Surrogate-model predictions

Pa-3 MgTe2(110) covered by Pm-3m ScPt(110) was studied in surrogate r²SCAN+rVV10 (remark: this method failed a lab check: work of separation), where its work of separation equals 1.7 J m-2.

Within surrogate r²SCAN+rVV10, P63/mmc Ho(0001) covered by Fddd TiSi2(001) is found to have a work of separation of 3.1 J m-2.

Within surrogate r²SCAN+rVV10, R-3 ZnSnF6(01-12) covered by P63/mmc Os(0001) (remark: this method failed a lab check: work of separation) is found to have a work of separation of 0.7 J m-2.

Fm-3m Pb(100) covered by P6/mmm SrPd5(0001) was studied in surrogate r²SCAN+rVV10, where its work of separation equals 2.6 J m-2.

Within surrogate r²SCAN+rVV10, P21/m ZrTe3(001) on Pna21 ZnCl2(110) (remark: this method failed a lab check: work of separation) is found to have a work of separation of 0.2 J m-2.

Within surrogate r²SCAN+rVV10, I4/mcm Ta2Ni(110) covered by I4/mcm CuAl2(110) is found to have a work of separation of 4.8 J m-2.

Within surrogate r²SCAN+rVV10, Pm-3m LaCd(111) covered by Pm-3m PrCd(111) is found to have a work of separation of 2.3 J m-2.

P42/mnm SnO2(110) covered by R-3m PtTe(0001) was studied in surrogate r²SCAN+rVV10 (remark: this method failed a lab check: work of separation), where its work of separation equals 0.5 J m-2.

Within surrogate r²SCAN+rVV10, Fm-3m Pb(100) covered by P42/mnm TaO2(110) is found to have a work of separation of 0.7 J m-2.

Within surrogate r²SCAN+rVV10, I41md NbAs(101) covered by P6/mmm YSi2(11-20) is found to have a work of separation of 2 J m-2.

Within surrogate r²SCAN+rVV10, P63/mmc Na3As(10-10) covered by Fddd TiSi2(111) (remark: this method failed a lab check: work of separation) is found to have a work of separation of 0.9 J m-2.

Pn-3m Cu2O(110) on Fddd Ag2SeO4(011) was studied in surrogate r²SCAN+rVV10, where its work of separation equals 1.6 J m-2.

Within surrogate r²SCAN+rVV10, P41212 Ti5Si4(101) covered by P213 PtAl(100) is found to have a work of separation of 3.1 J m-2.

Within surrogate r²SCAN+rVV10, Pm-3m TbMg(100) on C2/m AlNbO4(20-1) (remark: this method failed a lab check: work of separation) is found to have a work of separation of 2.5 J m-2.

Within surrogate r²SCAN+rVV10, Fm-3m ErAs(100) covered by I4/mmm Pt2Si(112) is found to have a work of separation of 2 J m-2.

Pm-3n Nb3Au(100) on P4/nmm Bi2OS2(001) was studied in surrogate r²SCAN+rVV10 (remark: this method failed a lab check: work of separation), where its work of separation equals 2.7 J m-2.

Within surrogate r²SCAN+rVV10, P-3m1 PdTe2(0001) covered by Fm-3m TiC(100) is found to have a work of separation of 0.8 J m-2.

Within surrogate r²SCAN+rVV10, Pm-3m YMg(111) on Pm-3m ScPd3(111) is found to have a work of separation of 3 J m-2.

Within surrogate r²SCAN+rVV10, C2/m Sb2AsS2(20-1) on C2/m GaTe(20-1) is found to have a work of separation of 0.3 J m-2.

Cmcm LaRh(001) covered by R-3m PdCoO2(0001) was studied in surrogate r²SCAN+rVV10, where its work of separation equals 4.1 J m-2.

Al(001) on AlPO4(10−12) (berlinite structure) was studied in surrogate r²SCAN+rVV10 (remark: this method failed a lab check: a work of adhesion's change between two substrates), where its work of separation equals 0.7 J m-2.

Within surrogate r²SCAN+rVV10, I-42m Ag2ZnSnS4(001) on Pnma CaZrO3(100) is found to have a work of separation of 0.6 J m-2.

Within surrogate r²SCAN+rVV10, Tl(0001) deposited on tetragonal zirconia-type ZrO2(001) (remark: this method failed a lab check: a work of adhesion's change between two substrates) is found to have a work of separation of 0.5 J m-2.

Within surrogate r²SCAN+rVV10, P63/mmc Ti2GaN(0001) covered by Pnma NiGe(011) is found to have a work of separation of 3.9 J m-2.